Learned estimates of DFT results

LaHS (P63/mmc); ML-DFT (r2SCAN); εs: 16
NdIr2B2 (P4/nmm), (100) surface; ML-DFT (r2SCAN); specific surface energy: 1.9 J m-2
TlCuHfSe3 (Cmcm), (010) surface, from the bulk band edges; ML-DFT (r2SCAN); IP: 3.8 eV
Ba0.5Sr0.5Hf0.5Sn0.5O3/PbZr0.5Hf0.5O3 heterostructure on LaScO3(001); an ML model of a dielectric-dependent hybrid + spin-orbit coupling (remark: this method failed a lab check); valence band offset ΔEv (positive if lower in PbZr0.5Hf0.5O3): -1.4 eV
SrMgPb2Cl8 (P2/m, No. 10); ML-r2SCAN+rVV10; me*: 0.9 m_0
crystalline Mg3In on amorphous ZrO2; ML-DFT (r2SCAN) (remark: a learned potential made the glass; this method failed a lab check); effective work function: 3.5 eV
single-layer WSi2N4 supported on TaN(100); ML-r2SCAN+rVV10; rigid work of separation: 0.8 J m-2
MoSeO4 (Pba2, No. 32); ML-r2SCAN+rVV10; modulus of rigidity: 35 GPa
Mg4Zn3O7 (Cmmm, No. 65); ML-DFT (r2SCAN); me*: 0.3 m_0
NbZn3/Ga2AsP(001); ML-r2SCAN with HSE06 band edges (remark: this method failed a lab check); n-type Schottky barrier height: 1.0 eV
In0.1875Al0.6875Ga0.125P/MgS0.8125Se0.125Te0.0625 heterostructure on InP(001); ML-HSE06 + spin-orbit coupling (remark: this method failed a lab check); conduction band offset ΔEc (positive if lower in In0.1875Al0.6875Ga0.125P): 0.6 eV
SrFe4Pt2Rh (Cmcm, No. 63); ML-DFT (r2SCAN); predicted energy gap: 0.0 eV
Ni3Sb (Fm-3m), neutral Sb vacancy, Sb-rich; ML-DFT (r2SCAN); formation energy E_f: 1.9 eV
Sr(SH)F (P63mc, No. 186); ML-r2SCAN+rVV10; formation energy per atom: -2.3 eV per atom
β-Al0.25In0.25Ga1.5O3/β-(Al0.375Ga0.625)2O3 heterostructure on β-Al0.5In0.25Ga1.25O3(−201); an ML model of a dielectric-dependent hybrid + spin-orbit coupling (remark: this method failed a lab check); conduction band offset ΔEc (positive if lower in β-Al0.25In0.25Ga1.5O3): 0.4 eV
amorphous B43Ni40W17; ML-DFT (r2SCAN) (remark: a learned potential made the glass); energy of formation ΔEf: -0.1 eV per atom
Cs3Bi2Cu3O6 (R-3m); ML-r2SCAN+rVV10; me*: 0.9 m_0
Fm-3m TbAs(100) on Cmc21 Bi2SiO5(100); ML-r2SCAN+rVV10 with HSE06 band edges (remark: this method failed a lab check; 4f levels left out); n-type Schottky barrier height: 0.9 eV
(Nd,Na)Ox-inserted amorphous SiO2/HfO2 (inserted cations: 50% Nd, 50% Na); ML-DFT (r2SCAN) (remark: a learned potential made the glass; this method failed a lab check; the HfO2 is largely crystalline); Vth change: -1.15 V
LiV3Ir3AlSn2 (Imm2, No. 44); ML-hybrid DFT (HSE06); predicted energy gap: 1.0 eV
amorphous As12Si44Te44; ML-r2SCAN+rVV10 (remark: a learned potential made the glass); tensile modulus: 29 GPa
Sc2(CN2)3 (R-3c, No. 167); ML-DFT (r2SCAN); predicted energy gap: 3.6 eV
Bi3FeO7 (Imma); ML-DFT (r2SCAN); bare plasma frequency ωpl: 1.4 eV
Sm3Cu3Sb4 (I-43d), interstitial Ni; an ML model of the study of a defect (r2SCAN, against HSE06's band edges) (remark: further charges may be stable); defect formation energy for a midgap Fermi level, minimized over the allowed atomic chemical potentials: 1.4 eV